These calculated values have been blurred a little, so none is exact

| crystal | space group | system | functional | remark | result |
|---|---|---|---|---|---|
| diamond (C) | - | Ge on C's site next to O on C's site | approximate HSE06 | - | energy released by the reaction Ge_C(0) + O_C(-2) → Ge_C–O_C(-2) 3.34 eV |
| α-quartz SiO2 | - | F_i defect as a nearest neighbour of Hf substituting for Si | approximate HSE06 | the host may rearrange around Hf_Si–F_i(0); Hf_Si–F_i can rearrange into a lower defect; F_i can rearrange into a lower defect | binding energy (positive if they attract) (between neutral defects) 0.35 eV |
| α-Al2O3 | - | single O vacancy adjacent to the V_O defect | approximate HSE06 | - | 0/-1 thermodynamic level (from VBM) 7.21 eV |
| β-Ga2O3 | - | Li substituting for Ga next to an extra, interstitial H atom | approximate HSE06 | - | energy released by the reaction Li_Ga(-1) + H_i(+1) → Li_Ga–H_i(0) 1.37 eV |
| cubic Y2O3 | - | Zr_Y substitutional defect directly beside the O interstitial | approximate HSE06 | - | ε(-1/-2) − E_V 5.57 eV |
| WSe2 | - | mobile interstitial Pd carrying total charge 0, bulk 2H | approximate HSE06 | - | kinetic barrier to long-range diffusion (within the (0 0 1) plane) 0.67 eV |
| HfZrO4 | Pc | Si_Hf-Si_Hf pair, an ordered alloy | approximate HSE06 | some electrons of Si_Hf–Si_Hf(-2) may be the host's own | pair binding energy (Si_Hf(-1) + Si_Hf(-1) → Si_Hf–Si_Hf(-2)) 0.85 eV |
| wurtzite GaN | P63mc | nearest-neighbor pair of Cd replacing a Ga atom and substitutional Ca on the Ga sublattice | approximate HSE06 | - | binding energy evaluated at mid-gap -0.79 eV |
| zinc-blende InP | - | nearest-neighbor pair of a vacant phosphorus site and a nitrogen atom occupying a phosphorus site | approximate HSE06 | - | thermodynamic charge transition level (+1/-1) from the valence band 1.25 eV |
| HfO2 | Pca21 | complex of fluorine substituting for oxygen and a Sc_Hf substitution | approximate HSE06 | - | E_B (neutral) 4.84 eV |
| zircon (ZrSiO4) | - | V_O defect and a single F atom replacing O side by side | approximate HSE06 | - | binding energy for E_F pinned at the valence band's top -0.08 eV |
| TiC | Fm-3m | B substituting C and migrating via a C vacancy, rock-salt | approximate r2SCAN | - | long-range migration barrier (in all three dimensions) 2.44 eV |